Estimated by a model fitted to DFT

β-Ga2O3, complex of substitutional C on the Ga sublattice and P in place of one O atom by estimated HSE06 => binding energy of the complex formed via C_Ga(+1) + P_O(+5) → C_Ga–P_O(+6) 0.94 eV
CaF2, La in interstitial configuration [+3], fluorite-type by ML-r2SCAN => energy barrier for diffusion (excluding formation) 3.05 eV
alpha-Al2O3 (R-3c), K_Al-Y_Al pair by ML-predicted HSE06 => binding energy (positive if they attract) (K_Al(-1) + Y_Al(0) → K_Al–Y_Al(-1)) 0.43 eV
zinc-blende InP, substitutional As on the In sublattice paired with Ta in place of one In atom by ML-HSE06 => binding energy (positive if they attract) (As_In(+2) + Ta_In(+2) → As_In–Ta_In(+4)) -1.03 eV
4H-SiC, Ti substituting for Si with the Be interstitial as its nearest neighbour by estimated HSE06 => binding energy (positive if they attract) (between neutral defects) 0.79 eV
m-HfO2, H atom at an interstitial site beside Re substituting for Hf by ML-HSE06 => binding energy (positive if they attract) (Re_Hf(0) + H_i(+1) → Re_Hf–H_i(+1)) 0.12 eV
wurtzite ZnO (P63mc), Li_i-Ni_i complex by ML-estimated HSE06 (remark: shallow levels aren't counted) => ε(+3/+2) measured down from the conduction band edge 2.09 eV
diamond (C), one Si atom in place of a host C atom paired with Cl on the C sublattice at nearest-neighbour distance by estimated HSE06 (remark: shallow levels aren't counted) => ε(+3/+2) − E_V 1.02 eV